## SrLa2NiS2 (space group Cmcm)
ML-r2SCAN results
B0: 61 GPa

## ordered BaTe0.75Se0.25 (space group Pmmm)
ML-r2SCAN+rVV10 results
B0: 34 GPa